ML estimates for known or invented materials:

La₂Lu₂NiSn₄Ru (No. 123) by ML-r²SCAN -> plasma frequency 2.92 eV
TiGe (No. 225) by ML-r²SCAN -> plasma frequency 3.26 eV
MgHfRhIr (F-43m) by ML-r²SCAN -> plasma frequency 2.49 eV
ordered Ta₀.₅Nb₀.₅C (No. 141) by ML-r²SCAN -> plasma frequency 7.29 eV
Ir₂Sn₃ (No. 164) by ML-r²SCAN -> plasma frequency 4.46 eV
Fe₉Co₄Zn₁₂ (No. 139) by ML-r²SCAN -> plasma frequency 5.16 eV
Ti₅AlC₃ (No. 12) by ML-r²SCAN -> plasma frequency 3.03 eV
CuNb₂Ni₄ (No. 15) by ML-r²SCAN+rVV10 -> plasma frequency 2.76 eV
LaNiIn5 (Amm2) by ML-r²SCAN -> plasma frequency 4.27 eV
V₂BeSi₃ (No. 20) by ML-r²SCAN -> plasma frequency 3.39 eV
La₆Cu₆NiRh₃ (No. 51) by ML-r²SCAN -> plasma frequency 2.67 eV
Ca₄GaFe (No. 12) by ML-r²SCAN -> plasma frequency 2.26 eV
Fe₈Zn (No. 139) by ML-r²SCAN -> plasma frequency 5.42 eV
La₄Cs₁₂Ga (No. 107) by ML-r²SCAN -> plasma frequency 1.39 eV
Hf₂ZrScSiW (No. 127) by ML-r²SCAN -> plasma frequency 3.04 eV
Au2CuGa (Amm2) by ML-r²SCAN -> plasma frequency 7.49 eV
Eu₅Pt₂ (No. 15) by ML-r²SCAN -> plasma frequency 1.61 eV
Cu₄Be (No. 139) by ML-r²SCAN -> plasma frequency 8.63 eV
N5Ir (P4/mmm) by ML-r²SCAN -> plasma frequency 4.19 eV
Al3Ga3Ir10 (Pm) by ML-r²SCAN -> plasma frequency 3.05 eV
KMgSiAsPt₂ (No. 198) by ML-r²SCAN -> plasma frequency 2.32 eV
Sr2CoGeO6 (I4/mmm) by ML-r²SCAN+U -> plasma frequency 1.66 eV
BaCaMgZn₆ (No. 8) by ML-r²SCAN -> plasma frequency 3.98 eV
Ba₂Pd₄In₃Bi (No. 115) by ML-r²SCAN -> plasma frequency 3.78 eV